| Compound | Symmetry | Method | Estimated band gap [eV] |
|---|---|---|---|
| Y6Zr3Al4Zn3 | P2_1/m | ML-r2SCAN | 0.00 |
| MgPbTi2O6 | P4_2/nmc | ML-r2SCAN | 2.29 |
| ZnGe2TeSe2S4 | I-43m | ML-vdW-DF3-opt2 | 1.00 |
| Zr2GaB8Ir9Ru5 | R3 | ML-r2SCAN | 0.00 |
| Ti6Co3Ni2Au | P4/mmm | ML-r2SCAN | 0.00 |
| ordered Rb0.25K0.75Zn0.5Cd0.5 | Pm | ML-r2SCAN | 0.00 |
| NaGaRu3OsAs4 | P2 | ML-r2SCAN | 0.00 |
| SrAg3Mn4O12 | Im-3 | ML-r²SCAN+U | 0.00 |
| V2Si2O7 | P-31m | ML-r²SCAN+rVV10 | 0.84 |
| CaLaAmBe3I12 | P-1 | ML-r²SCAN+rVV10 | 0.82 |
| CsThS2Cl | P4mm | ML-r²SCAN+rVV10 | 3.21 |
| Ta4ZnMo | C2/m | ML-r2SCAN | 0.00 |